ML estimates for possibly hypothetical materials (not calculations).

crystal	method	remark	work of separation [J/m²]
R3m GeTe(11-20) grown on Pm-3m LaAlO3(110)	ML-r2SCAN+rVV10	this method failed a lab check	0.66
P42/mnm IrO2(100) grown on Cmcm InBr(010)	ML-r2SCAN+rVV10	this method failed a lab check	1.36
Fm-3m Ba2MgWO6(110) on Pmn21 Cu2MgSiSe4(110)	ML-r2SCAN+rVV10	this method failed a lab check	0.70
Pm-3m HoMg(110) grown on I4/mmm Sr4As2O(001)	ML-r2SCAN+rVV10	this method failed a lab check	0.92
R-3m Ge4As2Te7(0001) grown on Pnma YF3(101)	ML-r2SCAN+rVV10	this method failed a lab check	0.26
Pm-3m RuAl(100) grown on C2/m TiO(001), coincidence cell 3	ML-r2SCAN+rVV10	this method failed a lab check	4.88
Fm-3m RbF(100) on Pnma CuSbS2(001)	ML-r2SCAN+rVV10	this method failed a lab check	0.28
Fm-3m BaO(100) on Pnma GdAlO3(001)	ML-r2SCAN+rVV10	this method failed a lab check	0.98
Im-3m Na(110) grown on F-43m CdS(110)	ML-r2SCAN+rVV10	this method failed a lab check	1.02
P-3m1 Ge2Sb2Te5(0001) grown on Pmc21 AlGaN2(100) [wurtzite (11-20)], coincidence cell 4	ML-r2SCAN+rVV10	this method failed a lab check	0.47
Pmn21 Te2SO7(010) grown on Fm-3m LiH(100), coincidence cell 2	ML-r2SCAN+rVV10	this method failed a lab check	0.13
P21/c Ba2TiO4(010) grown on I-42d AgAlTe2(103)	ML-r2SCAN+rVV10	this method failed a lab check	0.93
I-42m V3S(100) grown on F-43m BAs(100)	ML-r2SCAN+rVV10	this method failed a lab check	3.00
R-3c Al2O3(0001) grown on Pbcm CaNb2O4(010)	ML-r2SCAN+rVV10	this method failed a lab check	2.29
Fm-3m CoSi2(111) on I4/mcm Mo5Si3(110)	ML-r2SCAN+rVV10	this method failed a lab check	3.83
Fd-3m LuIr2(110) grown on Fm-3m Ni(111)	ML-r2SCAN+rVV10	this method failed a lab check	4.24
I-42m Cu2HgGeS4(001) grown on P3221 SiO2(01-11)	ML-r2SCAN+rVV10	this method failed a lab check	0.65
P42/nmc HfO2(100) on Fm-3m TaC(100)	ML-r2SCAN+rVV10	this method failed a lab check	1.83
R-3 ZnPtF6(01-12) grown on F-43m InSb(110)	ML-r2SCAN+rVV10	this method failed a lab check	0.66
Pm-3m HfIr3(100) grown on P4/nmm BaHI(001)	ML-r2SCAN+rVV10	this method failed a lab check	1.06
Fm-3m PbSe(110) grown on C2/m MgV2O6(001)	ML-r2SCAN+rVV10	this method failed a lab check	0.38
Fm-3m LiBr(100) on Pnma BaCu2S2(101)	ML-r2SCAN+rVV10	this method failed a lab check	0.51
P-3m1 La2O2S(0001) grown on Pnma GeSe(100)	ML-r2SCAN+rVV10	this method failed a lab check	0.57
P63/mmc Ta4AlC3(0001) grown on Pm-3m TbHg(111)	ML-r2SCAN+rVV10	this method failed a lab check	2.92
Fm-3m CaTe(100) grown on P42/mnm SnO2(110)	ML-r2SCAN+rVV10	this method failed a lab check	0.91
P4/mmm BaNb4O6(001) on Pmn21 Cu2HgSiSe4(010)	ML-r2SCAN+rVV10	this method failed a lab check	0.78
Fm-3m K2S(111) grown on R-3c Ga2O3(0001)	ML-r2SCAN+rVV10	this method failed a lab check	1.14
Im-3m Na(100) grown on P6/mmm YB2(10-11)	ML-r2SCAN+rVV10	this method failed a lab check	0.89
Pnma SrTa2O6(100) grown on Fm-3m AgCl(100)	ML-r2SCAN+rVV10	this method failed a lab check	0.77
Pm-3m YZn(111) grown on Fddd Sc2Te3(001)	ML-r2SCAN+rVV10	this method failed a lab check	1.66
Pnma BaCu2Se2(001) grown on Fm-3m Na2O(110)	ML-r2SCAN+rVV10	this method failed a lab check	1.20
Pna21 CdP2(100) on P42/mnm NiF2(110), fit 2	ML-r2SCAN+rVV10	this method failed a lab check	0.74